Approximate values from a learned model for known or invented materials.

[ML-r2SCAN+rVV10] Mg2SnS4 (space group Pnma), (121) surface: azimuthally averaged tensile surface stress = 0.28 N/m
[ML-r²SCAN] TlSc3Si3(001) slab (space group C2/m, no. 12): azimuthally averaged tensile surface stress = 1.54 N/m
[ML-r2SCAN+rVV10] Rb4HfO4 (space group P21/c), (101) surface: azimuthally averaged tensile surface stress = 0.31 N/m
[ML-r²SCAN] InYO3(100) slab (space group Fd-3m, no. 227): azimuthally averaged tensile surface stress = 0.74 N/m
[ML-r2SCAN+rVV10] Ba2Sc3N4(0001) slab (space group P-3m1, no. 164): azimuthally averaged tensile surface stress = 0.72 N/m
[ML-r²SCAN] PdY4Ge8(100) slab (space group Pmm2, no. 25): azimuthally averaged tensile surface stress = 1.06 N/m
[ML-r²SCAN] Dy3ScAsIrOs(010) slab (space group C2/m, no. 12): azimuthally averaged tensile surface stress = 1.09 N/m
[ML-r²SCAN] Pt2Ti5B8(100) slab (space group Immm, no. 71): azimuthally averaged tensile surface stress = 2.51 N/m
[ML-r²SCAN] Ti3MoN5 (space group P21/m), (011) surface: azimuthally averaged tensile surface stress = 0.46 N/m
[ML-r²SCAN] Na2HgSiO4 (space group Fmm2), (100) surface: azimuthally averaged tensile surface stress = 0.18 N/m
[ML-r²SCAN] CuB2C2 (space group Pnnm), (110) surface: azimuthally averaged tensile surface stress = -0.12 N/m
[ML-r²SCAN] MnFe4In2P (space group I4/mcm), (101) surface: azimuthally averaged tensile surface stress = 0.98 N/m
[ML-r²SCAN] SrB2F8(100) slab (space group C2/m, no. 12): azimuthally averaged tensile surface stress = 0.48 N/m
[ML-r²SCAN] CaGa2Ta4O14(112) slab (space group P-1, no. 2): azimuthally averaged tensile surface stress = 1.56 N/m
[ML-r²SCAN] Ta3Pd2 (space group I4/mmm), (103) surface: azimuthally averaged tensile surface stress = 2.80 N/m
[ML-r²SCAN] ScRhP (space group Pnma), (100) surface: azimuthally averaged tensile surface stress = -0.07 N/m
[ML-r2SCAN+rVV10] BaSiSe3(21-30) slab (space group P63/mmc, no. 194): azimuthally averaged tensile surface stress = 0.26 N/m
[ML-r²SCAN] Hf3ScN4 (space group R-3m), (01-15) surface: azimuthally averaged tensile surface stress = 3.15 N/m
[ML-r2SCAN+U] BaCd2F6 (space group Pmma), (101) surface: azimuthally averaged tensile surface stress = 0.54 N/m
[ML-r2SCAN+rVV10] AsSiSe3(01-12) slab (space group R-3, no. 148): azimuthally averaged tensile surface stress = 0.15 N/m
[ML-r²SCAN] Ba2LaScO5 (space group P21/c), (100) surface: azimuthally averaged tensile surface stress = 0.12 N/m
[ML-r2SCAN+U] RbCoP2O7 (space group P21/c), (110) surface: azimuthally averaged tensile surface stress = 0.71 N/m
[ML-r²SCAN] Ru3Er5NdS24(10-1) slab (space group C2/m, no. 12): azimuthally averaged tensile surface stress = 0.42 N/m
[ML-r²SCAN] face-centered cubic Pt(100) slab: azimuthally averaged tensile surface stress = 3.46 N/m